{"compound": "Sr2AsF7", "space_group": "C2/c, No. 15", "method": "ML-DFT-r2SCAN", "transverse sound speed [km/s]": 2.06}
{"compound": "Li2ThS3", "space_group": "C2/m, No. 12", "method": "ML-r2SCAN+rVV10", "predicted least direct gap with spin-orbit coupling [eV]": 2.93}